# Surrogate-model predictions for possibly hypothetical materials (not first-principles results)

We ran ML-r2SCAN on non-crystalline Si–Al–O–N (28.2 at.% Si, 10.4 at.% Al, 39.9 at.% O and 21.5 at.% N) (remark: a learned potential made the glass) and found that its ΔE_form is -2.2 eV per atom.
We ran ML-r2SCAN on amorphous Si53Mg24Ta19Ti4 oxide (remark: a learned potential made the glass) and found that its ΔE_form is -2.9 eV per atom.
We ran ML-r2SCAN on non-crystalline Si–Ta–Al–O–N (24.8 at.% Si, 7.8 at.% Ta, 4.4 at.% Al, 37.8 at.% O and 25.2 at.% N) (remark: a learned potential made the glass) and found that its ΔE_form is -2.1 eV per atom.
We ran ML-r2SCAN+D3 on non-crystalline GeSbSeS (atomic ratio Ge:Sb:Se:S = 32:13:9:46) (remark: a learned potential made the glass) and found that its ΔE_form is -0.2 eV per atom.
When non-crystalline Al–La–Si–Ta–O (22.1 at.% Al, 6.4 at.% La, 4.9 at.% Si, 4.1 at.% Ta and 62.6 at.% O) is calculated with ML-r2SCAN (remark: a learned potential made the glass), the ΔE_form is -3.2 eV per atom.
When non-crystalline Si–Mg–Ti–O–N (24 at.% Si, 13.2 at.% Mg, 2.8 at.% Ti, 46.9 at.% O and 13.2 at.% N) is calculated with ML-r2SCAN (remark: a learned potential made the glass), the ΔE_form is -2.5 eV per atom.
We ran ML-r2SCAN on amorphous Al66Si34 oxynitride with 37% N (remark: a learned potential made the glass) and found that its ΔE_form is -2.3 eV per atom.
We ran ML-r2SCAN on non-crystalline Al–La–Si–O (17.9 at.% Al, 10.3 at.% La, 9.9 at.% Si and 62 at.% O) (remark: a learned potential made the glass) and found that its ΔE_form is -3.3 eV per atom.
We ran ML-r2SCAN on non-crystalline Sr–Mg–Si–O–N (27.6 at.% Sr, 11.6 at.% Mg, 9.2 at.% Si, 39.8 at.% O and 11.9 at.% N) (remark: a learned potential made the glass) and found that its ΔE_form is -2.4 eV per atom.
We ran ML-r2SCAN+D3 on non-crystalline GaSbSeS (atomic ratio Ga:Sb:Se:S = 34:8:24:34) (remark: a learned potential made the glass) and found that its ΔE_form is -0.6 eV per atom.
We ran ML-r2SCAN on non-crystalline Si–Al–Sr–Ti–O (14.8 at.% Si, 13.6 at.% Al, 6.8 at.% Sr, 2.7 at.% Ti and 62.1 at.% O) (remark: a learned potential made the glass) and found that its ΔE_form is -3.1 eV per atom.
When amorphous Sb24Mg4Se68S4 is calculated with ML-r2SCAN+D3 (remark: a learned potential made the glass), the ΔE_form is -0.1 eV per atom.
When amorphous Ge65Ta35 oxynitride with 34% N is calculated with ML-r2SCAN (remark: a learned potential made the glass), the ΔE_form is -1.8 eV per atom.
We ran ML-r2SCAN+D3 on non-crystalline AsSeS (atomic ratio As:Se:S = 18:65:17) (remark: a learned potential made the glass) and found that its ΔE_form is 0.0 eV per atom.
We ran ML-r2SCAN+D3 on amorphous As32S20Se48 (remark: a learned potential made the glass) and found that its ΔE_form is 0.0 eV per atom.
We ran ML-r2SCAN on non-crystalline Ta–Al–Sc–Si–O (12.6 at.% Ta, 10.6 at.% Al, 6.8 at.% Sc, 4.1 at.% Si and 65.9 at.% O) (remark: a learned potential made the glass) and found that its ΔE_form is -3.1 eV per atom.
We ran ML-r2SCAN on non-crystalline Ta–Al–O (18 at.% Ta, 14.8 at.% Al and 67.2 at.% O) (remark: a learned potential made the glass) and found that its ΔE_form is -3.0 eV per atom.
When non-crystalline AsSe (atomic ratio As:Se = 41:59) is calculated with ML-r2SCAN+D3 (remark: a learned potential made the glass), the ΔE_form is 0.0 eV per atom.
We ran ML-r2SCAN on amorphous Sb95Y5 oxynitride with 37% N (remark: a learned potential made the glass) and found that its ΔE_form is -1.2 eV per atom.
We ran ML-r2SCAN+D3 on non-crystalline GaGeSiSe (atomic ratio Ga:Ge:Si:Se = 23:28:8:41) (remark: a learned potential made the glass) and found that its ΔE_form is -0.3 eV per atom.
When amorphous Si69Mg20La11 oxynitride with 22% N is calculated with ML-r2SCAN (remark: a learned potential made the glass), the ΔE_form is -2.6 eV per atom.
When amorphous Y49Sb47La4 oxide is calculated with ML-r2SCAN (remark: a learned potential made the glass), the ΔE_form is -2.7 eV per atom.
When non-crystalline Si–Sc–O (28.5 at.% Si, 5.8 at.% Sc and 65.7 at.% O) is calculated with ML-r2SCAN (remark: a learned potential made the glass), the ΔE_form is -3.0 eV per atom.
We ran ML-r2SCAN on amorphous As oxynitride with 40% N (remark: a learned potential made the glass) and found that its ΔE_form is -1.1 eV per atom.
When non-crystalline Al–Si–Ta–O–N (23.7 at.% Al, 12 at.% Si, 4.4 at.% Ta, 38.3 at.% O and 21.6 at.% N) is calculated with ML-r2SCAN (remark: a learned potential made the glass), the ΔE_form is -2.3 eV per atom.
We ran ML-r2SCAN on non-crystalline Mg–Si–O (22.4 at.% Mg, 18.4 at.% Si and 59.2 at.% O) (remark: a learned potential made the glass) and found that its ΔE_form is -2.9 eV per atom.
When amorphous Si66Sr17Al17 oxynitride with 28% N is calculated with ML-r2SCAN (remark: a learned potential made the glass), the ΔE_form is -2.5 eV per atom.
We ran ML-r2SCAN+D3 on non-crystalline SbTeSe (atomic ratio Sb:Te:Se = 20:37:43) (remark: a learned potential made the glass) and found that its ΔE_form is 0.0 eV per atom.
When non-crystalline Sr–Si–Mg–O (22.1 at.% Sr, 11.5 at.% Si, 10.6 at.% Mg and 55.8 at.% O) is calculated with ML-r2SCAN (remark: a learned potential made the glass), the ΔE_form is -3.1 eV per atom.
We ran ML-r2SCAN on non-crystalline Si–La–O (22.4 at.% Si, 13.1 at.% La and 64.5 at.% O) (remark: a learned potential made the glass) and found that its ΔE_form is -3.2 eV per atom.
We ran ML-r2SCAN+D3 on non-crystalline AsTeSe (atomic ratio As:Te:Se = 13:46:41) (remark: a learned potential made the glass) and found that its ΔE_form is 0.1 eV per atom.
We ran ML-r2SCAN+D3 on non-crystalline GeSiTeSeS (atomic ratio Ge:Si:Te:Se:S = 24:21:18:21:16) (remark: a learned potential made the glass) and found that its ΔE_form is -0.2 eV per atom.